Estimates, from a fitted model

For each compound: ML-estimated energy gap [electron volts]; ML-estimated compression modulus [gigapascals]
As2PbSe4 | 1.2 34
Ge0.91Sn0.09Sb4Te7 (P-3m1) | 0.37 36
Cr3NaH4N3O4 | 2.3 60
Nd0.92Eu0.08PO4 | 7.0 130
Lu4Na3KTe6S2 | 2.4 36
Ba1.84Er0.16IrCl4 | 2.4 36
GeP2Se3S3 | 2.2 14
P0.78GaAs0.22 | 2.1 80
MnSe0.94O0.06 | 2.8 51
Hg3Se2BrCl | 2.3 24
CoLa2Te2S2O14 | 3.7 50
Ag2In3VBa8O16 | 2.7 90
Br5.94I0.06Pb4Se | 2.6 23
CoCl2O6 | 4.6 23
Ga0.75Fe0.25Cl3 | 3.4 13
Bi0.33Sc1.67Se2.73S0.27 | 1.0 59
AuNaSe2O8 | 2.6 26
NaAg0.96K0.04Te | 1.3 30
EuAs2RhO8 | 2.5 80
Ba0.9Sr0.1ZnF4 | 7.4 58
Rb2.05Na0.95Sb2Br9 (P-3m1) | 2.6 12
Ni6Cl2O5 | 3.1 100
Mg2C | 1.6 100
Fe1.05V0.9SbSe0.1 | 0.29 110